# Estimates from a network trained on simulations (not simulated directly)

C<sub>12</sub>H<sub>8</sub>ClN<sub>3</sub>OS [P-1] by ML-r2SCAN+rVV10 => bulk modulus B 13.3 GPa
Fe1 O13 Sr6 Ti3 [I4mm] by ML-r2SCAN+U => bulk modulus B 140 GPa
P8 Pd3 Pt1 [P4mm] by ML-DFT-r2SCAN => bulk modulus B 151 GPa
BaAuSnTe3 [P21/m] by ML-r2SCAN+rVV10 => bulk modulus B 35.1 GPa
Ba4Sn2TeS3Cl8 [P2/c] by ML-DFT-r2SCAN => bulk modulus B 27.7 GPa
Ba1 Ge2 Ni3 [P6<sub>3</sub>/mmc] by ML-DFT-r2SCAN => bulk modulus B 91 GPa
AcAuSn [F-43m] by ML-DFT-r2SCAN => bulk modulus B 67 GPa
F4 O1 Rb1 Sb1 [P2<sub>1</sub>/c] by ML-r2SCAN+rVV10 => bulk modulus B 26.9 GPa
As8 Ca5 In3 Rb3 Sb2 Zn3 [P1] by ML-r2SCAN+rVV10 => bulk modulus B 39.5 GPa
Ag1 Ba1 Na1 O4 Si1 [P-42<sub>1</sub>m] by ML-DFT-r2SCAN => bulk modulus B 83 GPa
Ce1 Er3 S6 [P2<sub>1</sub>/m] by ML-DFT-r2SCAN => bulk modulus B 77 GPa
Co4 Ge3 La2 Si1 [P-4m2] by ML-DFT-r2SCAN => bulk modulus B 106 GPa
Re4Si7 [Cm] by ML-DFT-r2SCAN => bulk modulus B 240 GPa
As2 Ba1 Rh4 Se11 Y4 [P-1] by ML-DFT-r2SCAN => bulk modulus B 65 GPa
Gd8Ta7O28(PO4) [C2] by ML-DFT-r2SCAN => bulk modulus B 157 GPa
Au3 Ca1 Pd2 [P6/mmm] by ML-DFT-r2SCAN => bulk modulus B 120 GPa